Surrogate-model predictions

cubic LaS (100) covered by WC-type MoP (10-11) by surrogate r²SCAN+rVV10 => work of interfacial separation 2.42 J/m^2
cubic TaC (100) covered by orthorhombic TiGe2 (111) by surrogate r²SCAN+rVV10 => work of interfacial separation 1.48 J/m^2
monoclinic BiVO4 (11-1) covered by rhombohedral Ba2BiSbO6 (0001) by surrogate r²SCAN+rVV10 => work of interfacial separation 0.89 J/m^2
tetragonal FePt (001) covered by bcc Nb (111) by surrogate r²SCAN+rVV10 => work of interfacial separation 5.03 J/m^2
hexagonal MnSb (10-10) covered by hexagonal Ta2GaC (0001) by surrogate r²SCAN+rVV10 => work of interfacial separation 3.02 J/m^2
tetragonal PbF4 (001) covered by monoclinic BiSe2 (10-1) by surrogate r²SCAN+rVV10 => work of interfacial separation 1.85 J/m^2
tetragonal Ba2Nb5O9 (001) covered by hexagonal NiSb (10-11) by surrogate r²SCAN+rVV10 => work of interfacial separation 1.47 J/m^2
P4/mmm PdHg(110) on I4/mcm TiSb2(110) by surrogate r²SCAN+rVV10 => work of interfacial separation 1.78 J/m^2
Ca-ended CaSnO3 (010)–Pt (001) interface by surrogate r²SCAN+rVV10 (remark: this method failed a lab check: a work of adhesion's change between two substrates) => work of separation (WoS) 1.57 J/m^2
Pm-3m NbIr3(100) on Pm-3m VIr3(111) by surrogate r²SCAN+rVV10 => work of interfacial separation 5.73 J/m^2
Fm-3m Ni(100) on Immm K2PtS2(001) by surrogate r²SCAN+rVV10 (remark: this method failed a lab check: work of separation) => work of interfacial separation 0.55 J/m^2
cubic LaRh2 (110) covered by tetragonal Ir3Si (001) by surrogate r²SCAN+rVV10 => work of interfacial separation 4.29 J/m^2